Machine-learning estimates, not calculations

| Compound | Method | Remark | W_sep [J m⁻²] |
|---|---|---|---|
| orthorhombic Cu₃Sn(021) on orthorhombic BiTi₈O₇(010) | ML-predicted r2SCAN+rVV10 | - | 1.54 |
| cubic LaZn(110) on half-Heusler TmNiSb(110) | ML-predicted r2SCAN+rVV10 | this method failed a lab check: work of separation | 2.05 |
| Imm2 Cu2GeTe3(010) on P31c Ge3N4(10-10) | ML-predicted r2SCAN+rVV10 | this method failed a lab check: work of separation | 1.11 |
| Cmcm ZrSi(010) on Pm-3m K3OI(100) | ML-predicted r2SCAN+rVV10 | this method failed a lab check: work of separation | 1.36 |
| orthorhombic Ge₂ON₂(010) on cubic BeSe(110) | ML-predicted r2SCAN+rVV10 | - | 1.87 |
| cubic BaNbO₃(110) on cubic Ir(111) | ML-predicted r2SCAN+rVV10 | - | 2.22 |
| orthorhombic ZnGeN₂(100) on tetragonal HfO₂(101) | ML-predicted r2SCAN+rVV10 | - | 1.87 |
| cubic CoSi(110) on tetragonal Mo₅Ge₃(110) | ML-predicted r2SCAN+rVV10 | - | 3.48 |
| R-3 ZnSnF6(01-12) on Cmc21 Si2N2O(110) | ML-predicted r2SCAN+rVV10 | - | 1.75 |
| tetragonal Ba₂Nb₅O₉(001) on L10 NbIr(101) | ML-predicted r2SCAN+rVV10 | - | 2.26 |
| tetragonal BaTiO₃(100) on perovskite PrScO₃(101) | ML-predicted r2SCAN+rVV10 | - | 2.52 |
| cubic BaS(100) on PbFCl-type NdOCl(001) | ML-predicted r2SCAN+rVV10 | - | 0.27 |